## CdIn2Po2S2 (space group P21)
ML-r2SCAN+rVV10 results
bulk modulus: 31.6 GPa

## Co7P (space group Fm-3m)
ML-DFT-r2SCAN results
bulk modulus: 206 GPa

## bismuth phosphide (space group P4_2/mnm)
ML-r2SCAN+rVV10 results
bulk modulus: 40.9 GPa

## Ta3B (space group Pnma)
ML-DFT-r2SCAN results
bulk modulus: 240 GPa

## Al14V3Fe7Pd16 (space group P6_3mc)
ML-DFT-r2SCAN results
bulk modulus: 154 GPa

## HfMn8NbZn2W2 (space group P1)
ML-DFT-r2SCAN results
bulk modulus: 115 GPa

## Ra3Mo2O9 (space group R-3m)
ML-r2SCAN+U results
bulk modulus: 77 GPa

## Sr4Ag2Zn (space group R-3m)
ML-DFT-r2SCAN results
bulk modulus: 24.0 GPa

## In2BiAl (space group I-42d)
ML-r2SCAN+rVV10 results
bulk modulus: 42.6 GPa

## Sc3CN (space group Pnma)
ML-DFT-r2SCAN results
bulk modulus: 144 GPa

## BeCdSn2N4 (space group I-4)
ML-DFT-r2SCAN results
bulk modulus: 147 GPa

## CsAgMgS2 (space group Cccm)
ML-r2SCAN+rVV10 results
bulk modulus: 27.2 GPa